Estimates, from a fitted model

The standard ML-estimated heat of formation of BaSb₂O₄ is -2.1 eV per atom.